{"compound": "AsTeSe2", "space_group": "P1", "method": "ML-DD-r2SCANH with spin-orbit coupling", "offset of the lowest direct gap above the band gap computed with DD-r²SCANH [eV]": 0.19}
{"compound": "Na4Li6Mo5Se20", "space_group": "I-4", "method": "ML-DD-r2SCANH with spin-orbit coupling", "offset of the lowest direct gap above the band gap computed with DD-r²SCANH [eV]": 0.04}
{"compound": "BaZn2PdC2O8", "space_group": "Cmc21", "method": "ML-DD-r2SCANH with spin-orbit coupling", "offset of the lowest direct gap above the band gap computed with DD-r²SCANH [eV]": 0.09}
{"compound": "Na4Al2TaSbO10", "space_group": "Pm", "method": "ML-DD-r2SCANH with spin-orbit coupling", "offset of the lowest direct gap above the band gap computed with DD-r²SCANH [eV]": 0.01}
{"compound": "Ca2Zn3O8", "space_group": "C2/m", "method": "ML-DD-r2SCANH", "offset of the lowest direct gap above the band gap computed with DD-r²SCANH [eV]": 0.13}
{"compound": "CaPtO3", "space_group": "Pnma", "method": "ML-DD-r2SCANH with spin-orbit coupling", "offset of the lowest direct gap above the band gap computed with DD-r²SCANH [eV]": 0.02}
{"compound": "MgS2", "space_group": "Pa-3", "method": "ML-DD-r2SCANH", "offset of the lowest direct gap above the band gap computed with DD-r²SCANH [eV]": 0.14}
{"compound": "Ba4In2Te2Se5", "space_group": "P4/mbm", "method": "ML-DD-r2SCANH with spin-orbit coupling", "offset of the lowest direct gap above the band gap computed with DD-r²SCANH [eV]": 0.03}